Estimates for ideal, clean interfaces

Formula; Theory; Work of separation [J/m²]
P6_3/mmc Pt2Si3(0001) deposited on P6_3/mcm Hf5Ge3(0001); estimated r2SCAN+rVV10; 3.4